Task: estimate the ML-r²SCAN+rVV10 with HSE06 band edges result for a film of Mo2N(101) on YPO4(110) (remark: this method failed a lab check).
Answer: n-type Schottky barrier 2.71 eV

Task: estimate the ML-r²SCAN+rVV10 with HSE06 band edges result for a film of Pd4Se(001) on YOF(0001), coincidence cell 2 (remark: this method failed a lab check).
Answer: n-type Schottky barrier 3.39 eV

Task: estimate the ML-r²SCAN+rVV10 with HSE06 band edges result for Fd-3m YIr2(100) on R-3m Ca2AsI(10-14) (remark: this method failed a lab check).
Answer: n-type Schottky barrier 0.79 eV

Task: estimate the ML-r²SCAN+rVV10 with HSE06 band edges result for a film of rock-salt NbN(100) on Ba2BiSbO6(11-20) (remark: this method failed a lab check).
Answer: n-type Schottky barrier 0.66 eV

Task: estimate the ML-r²SCAN+rVV10 with HSE06 band edges result for P4132 Ta3Al2C(100) on Pnma YScO3(100) (remark: this method failed a lab check).
Answer: n-type Schottky barrier 2.09 eV

Q: What does ML-r²SCAN+rVV10 with HSE06 band edges give for a film of Mo2N(001) on AlF3(01-12) (remark: this method failed a lab check)?
A: The n-type Schottky barrier is 2.82 eV.

Q: What does ML-r²SCAN+rVV10 with HSE06 band edges give for a film of Ru(10-10) on Nd2S3(100) (remark: this method failed a lab check; 4f levels left out)?
A: The n-type Schottky barrier is -0.28 eV.

Task: estimate the ML-r²SCAN+rVV10 with HSE06 band edges result for a film of Mn5Ge3(10-10) on Cs2ZrCl6(110) (remark: this method failed a lab check).
Answer: n-type Schottky barrier 0.84 eV

Q: What does ML-r²SCAN+rVV10 with HSE06 band edges give for a film of YZn(111) on LaYO3(110) (remark: this method failed a lab check)?
A: The n-type Schottky barrier is 2.07 eV.

Q: What does ML-r²SCAN+rVV10 with HSE06 band edges give for a film of NdGa2(0001) on hexagonal GaN(10-10) (remark: this method failed a lab check; 4f levels left out)?
A: The n-type Schottky barrier is 0.98 eV.

Q: What does ML-r²SCAN+rVV10 with HSE06 band edges give for a film of TaB2(10-11) on CaMoO4(001) (remark: this method failed a lab check)?
A: The n-type Schottky barrier is 0.49 eV.

Task: estimate the ML-r²SCAN+rVV10 with HSE06 band edges result for a film of ScRh3(110) on RbTmO2(0001) (remark: this method failed a lab check; 4f levels left out).
Answer: n-type Schottky barrier 4.41 eV

Task: estimate the ML-r²SCAN+rVV10 with HSE06 band edges result for a film of RuO2(110) on Nb2O5(100), coincidence cell 2 (remark: this method failed a lab check).
Answer: n-type Schottky barrier 1.71 eV

Task: estimate the ML-r²SCAN+rVV10 with HSE06 band edges result for P63/mmc RhTe(10-10) on Pm-3m Ca3SnO(110) (remark: this method failed a lab check).
Answer: n-type Schottky barrier 0.72 eV

Q: What does ML-r²SCAN+rVV10 with HSE06 band edges give for a film of Co2MnSi(110) on YInO3(11-20) (remark: this method failed a lab check)?
A: The n-type Schottky barrier is 0.39 eV.

Q: What does ML-r²SCAN+rVV10 with HSE06 band edges give for a film of Dy(0001) on TiO2(101) [I4_1/amd] (remark: this method failed a lab check; 4f levels left out)?
A: The n-type Schottky barrier is 0.05 eV.

Task: estimate the ML-r²SCAN+rVV10 with HSE06 band edges result for a film of MoC(11-20) on Cu2O(110) (remark: this method failed a lab check).
Answer: n-type Schottky barrier 0.89 eV

Task: estimate the ML-r²SCAN+rVV10 with HSE06 band edges result for a film of MoGe2(001) on La2Zr2O7(110) (remark: this method failed a lab check).
Answer: n-type Schottky barrier 1.80 eV

Q: What does ML-r²SCAN+rVV10 with HSE06 band edges give for a film of NdCd(100) on Si(111) (remark: this method failed a lab check; 4f levels left out)?
A: The n-type Schottky barrier is 0.38 eV.

Task: estimate the ML-r²SCAN+rVV10 with HSE06 band edges result for a film of ScGe(010) on BaO2H2(10-1) (remark: this method failed a lab check).
Answer: n-type Schottky barrier 1.31 eV

Task: estimate the ML-r²SCAN+rVV10 with HSE06 band edges result for a film of ScSb(100) on wurtzite NiO(11-20) (remark: this method failed a lab check).
Answer: n-type Schottky barrier 1.23 eV

Q: What does ML-r²SCAN+rVV10 with HSE06 band edges give for a film of TiW(100) [bcc (100)] on MgSe2(110) (remark: this method failed a lab check)?
A: The n-type Schottky barrier is 1.03 eV.

Task: estimate the ML-r²SCAN+rVV10 with HSE06 band edges result for P4/mmm SrNb4O6(001) on I-42m Cu2CdGeSe4(001) (remark: this method failed a lab check).
Answer: n-type Schottky barrier -0.07 eV

Task: estimate the ML-r²SCAN+rVV10 with HSE06 band edges result for a film of NbGe2(0001) on Bi2Te3(0001) (remark: this method failed a lab check).
Answer: n-type Schottky barrier -0.74 eV

Q: What does ML-r²SCAN+rVV10 with HSE06 band edges give for a film of β-Co(100) on cubic CdS(110) (remark: this method failed a lab check)?
A: The n-type Schottky barrier is 0.00 eV.

Q: What does ML-r²SCAN+rVV10 with HSE06 band edges give for Fm-3m Co(110) on I-42d CaGeN2(001) (remark: this method failed a lab check)?
A: The n-type Schottky barrier is 2.30 eV.

Task: estimate the ML-r²SCAN+rVV10 with HSE06 band edges result for I41md TaP(101) on F-43m InP(110) (remark: this method failed a lab check).
Answer: n-type Schottky barrier 0.28 eV

Task: estimate the ML-r²SCAN+rVV10 with HSE06 band edges result for a film of Pt(110) on CaCl2(010) (remark: this method failed a lab check).
Answer: n-type Schottky barrier 3.83 eV

Q: What does ML-r²SCAN+rVV10 with HSE06 band edges give for a film of Hf(10-11) on YF3(010) (remark: this method failed a lab check)?
A: The n-type Schottky barrier is 2.81 eV.

Task: estimate the ML-r²SCAN+rVV10 with HSE06 band edges result for a film of Fe3Si(111) on MgSe2(100) (remark: this method failed a lab check).
Answer: n-type Schottky barrier 1.71 eV

Q: What does ML-r²SCAN+rVV10 with HSE06 band edges give for a film of W2C(010) on Al5C3N(0001) (remark: this method failed a lab check)?
A: The n-type Schottky barrier is 0.61 eV.

Q: What does ML-r²SCAN+rVV10 with HSE06 band edges give for a film of TaB2(0001) on Sr2PdO3(001) (remark: this method failed a lab check)?
A: The n-type Schottky barrier is 0.78 eV.